1. MnCdTe2 in P3m1, no. 156: ML-r²SCAN and HSE06 static dielectric constant 9.1
2. TiAsO4 in Cm: ML-r2SCAN static dielectric constant 16.9
3. K2HgSe2 in C2/m: ML-r²SCAN and r²SCAN+rVV10 static dielectric constant 6.45
4. CaGe2VO7 in C2, no. 5: ML-r²SCAN+U and HSE06 static dielectric constant 17.9